Estimates, from a fitted model

# ML-estimated band-gap energy [eV]; ML-estimated highest zone-center phonon frequency [cm^-1]; ML-estimated formation enthalpy [eV/atom]; ML-estimated room-temperature thermal conductivity [W/(m K)]; ML-estimated rigidity [gigapascals]
SiCl5, 5.9 640 -1.30 1.35 3.8
In0.9Ga0.1N (F-43m), 1.1 620 -0.13 33.2 61
NdCuB5O10, 3.4 1400 -2.71 4.39 68
ZnTeS2, 1.7 340 -0.40 1.82 19
Ba6Al3SiAg3Se14, 2.4 440 -1.46 0.54 19
Mn1.6928Mg0.1472Al0.32Si0.84S4 (Pnma), 2.8 570 -1.05 1.60 29
Sr3Al2As4, 1.6 350 -1.08 1.90 29
Nb3K3CsF19, 6.4 700 -3.28 1.05 9
Ag5YBa2O6, 2.2 560 -1.66 0.85 30
FeBa3SBrO7, 2.3 1000 -2.56 2.02 26
CsLi3Pr2Te5, 1.5 280 -1.41 0.72 16
Ga2TlS4, 2.8 420 -0.80 0.93 16
CsNdMg0.2Hg0.8Se3, 2.4 240 -1.49 0.52 15
Zn1.662Co0.15H2.618Br, 4.0 1700 -0.35 1.49 11
Ba2Mn2Sb0.5P1.5O, 0.71 480 -1.43 1.82 34
In0.1Al0.9N, 5.0 800 -1.47 18.9 120
Ti3Al2SrO10, 3.3 890 -3.36 2.10 77
GaP0.75Sb0.25, 1.8 370 -0.42 15.0 48
Sn0.96Co0.01Mo0.015W0.015O2, 3.7 810 -1.98 40.8 100
AlCoCa3O6 (R-3c, rhombohedral), 2.9 680 -2.92 2.65 79
C2H6Cd0.6Sr0.4, 4.2 2900 -0.13 1.55 8
La1.5Ga0.5O3, 5.1 650 -3.42 2.80 49
Mo0.5W0.5Se0.56S1.44, 1.8 450 -0.88 35.7 41
SiGa2Tl2O6, 3.8 1000 -2.06 1.77 27